Approximate values: calculated results with some random noise added.

Using approximate r2SCAN, we find that the ΔE relative to the closest pair (lowest found, q = 0, d = 4.56 Å) for the (Cu_Zn + In_Zn) complex in zinc oxide (ZnO) is 0.29 eV.
For Sb for Si in plane 2 (site 2, with 2 Ge and 2 Si as neighbours) at a contact of amorphous Ti0.50(Si,Ge)0.50 on Si0.5Ge0.5, wide sample 7, the energy change on segregation from the bulk expected from approximate r2SCAN (VASP, relaxed) is about -0.40 eV.
The approximate r2SCAN result for the upper bound on the migration barrier in the (1 0 0) plane of Ta migration by the interstitial mechanism in Al2O3 (C2/m, θ-phase, charge +5) (remark: r2SCAN's barrier changed by +0.77 eV from the smaller supercell to the larger, so it may not be converged in the cell's size; In r2SCAN a form with the displaced host atom further from the guest, or the host further rearranged, lies up to 0.3 eV below the lowest compact form; The r2SCAN search in 240 sites also met a path whose top is at only about 2.1 eV) is 2.91 eV.
The approximate HSE06 value of the pairing energy (> 0 is attractive) for neutral pair from neutral constituents for F on O's site next to Zr on In's site in bixbyite In2O3 (Ia-3) is about -0.38 eV.
Estimated conduction band offset (barrier for electrons) for a LaO1.29N0.14/4H-SiC stack (remark: a learned potential made the glass; this method failed a lab check: barrier for electrons) (approximate r2SCAN with hybrid band edges): 0.08 eV.
Going by approximate r2SCAN, the vacancy–solute binding energy (positive values indicate attraction) for Ge migration by the vacancy mechanism in Mo (Im-3m, bcc, on Mo's site, paired with a vacancy of Mo) should be 0.46 eV.
Note on Cu-doped hcp-Co at 600 K: segregation free energy at grain boundaries (ΔF_seg) with approximate r2SCAN is about 0.0 eV.
Entry for In2Se3-tet on ZnPS3: approximate r2SCAN+rVV10 with HSE06 band edges conduction band discontinuity ΔEc (positive if higher in In2Se3-tet) = -1.13 eV.
Note on the ThGe(100)/Cu3Al(021) interface: work of interfacial separation with approximate r2SCAN+rVV10 is about 3.20 J m⁻².
Entry for S_i migration in calcium fluoride (CaF2) (Fm-3m, fluorite-type, charge state -2) (remark: r2SCAN's barrier changed by -0.87 eV from the smaller supercell to the larger, so it may not be converged in the cell's size; In r2SCAN a form with the displaced host atom further from the guest, or the host further rearranged, lies up to 0.8 eV below the lowest compact form; The lowest form's or the saddle's largest moves, in the smaller cell and then in HSE06, add up to over 0.8 Å, so HSE06's value is less sure): approximate r2SCAN migration energy in the (1 1 1) plane = about 0.1 eV.
